Rough figures, taken from calculations and perturbed at random.

Turning to S for Si in plane 2 (site 1, with 4 Si as neighbours) at a contact of amorphous Ti0.50Si0.50 on Si, wide sample 3, the approximate r2SCAN (VASP, relaxed) ΔSBH for electrons amounts to 0.07 eV.
Checked the approximate HSE06 + SOC valence band discontinuity ΔE_v (positive if higher in the first layer) for the junction between Al0.8125Ga0.1875As0.875P0.125 and gallium arsenide grown on GaAs(001) and got about -0.53 eV.
Turning to the silver thioarsenite (11-20)/CaCd2P2(10-11) interface, the approximate r2SCAN+rVV10 ideal work of separation amounts to about 0.78 J m⁻².
Question: For a Σ = 13 (320) molybdenum grain boundary with one S atom in place of the loosely packed Mo atom and another in place of the tightly packed one, what is the average segregation energy per defect in approximate r2SCAN (Ansatz, relaxing)? Answer: -2.37 eV.
For a La–Y defect pair (La_Hf–Y_Hf) in hafnon (hafnium silicate), approximate r2SCAN meta-GGA gives the binding energy (La_Hf^0 + Y_Hf^1- -> (La_Hf-Y_Hf)^1-, positive means attraction) as 0.09 eV.
Estimated conduction band discontinuity ΔE_c (positive if higher in the top layer) for a magnesium iodide/WSi2N4 heterobilayer (approximate r2SCAN+rVV10 with HSE06 band edges): 0.7 eV.
Note on the junction between β-Al0.25In0.25Ga1.5O3 and β-(AlxGa1−x)2O3 (x = 0.625) grown on β-Al0.25Ga1.75O3(001) (remark: this method failed a lab check: barrier for holes): valence band discontinuity ΔE_v (positive if higher in the first layer) with approximate dielectric-dependent hybrid + SOC is about 0.2 eV.
The approximate r2SCAN meta-GGA value of the three-dimensional diffusion barrier (upper limit) for Al migration by the vacancy mechanism in NiSi (Pnma, orthorhombic, on Ni's site, paired with a vacancy of Ni) is about 2.71 eV.
Modelling Se-vacancy-assisted migration of Se-site N in zinc-blende ZnSe (singly positive) with approximate HSE06 hybrid DFT, one finds that the highest saddle-point energy for solute jumps is about 2.28 eV.
For the free energy of grain boundary segregation of Au-doped Co at 550 K, approximate r2SCAN meta-GGA yields about -0.82 eV.
Approximate r2SCAN meta-GGA puts the three-dimensional diffusion barrier (upper limit) for Pt migration by the interstitial mechanism in AlN (P63mc, wurtzite, charge 0) at about 1.98 eV.
The entry for Hf on Al's site next to Si on Al's site in α-Al2O3 (R-3c) records the approximate r2SCAN meta-GGA metastable (2+/1+) charge transition level above the VBM as about 5.2 eV.
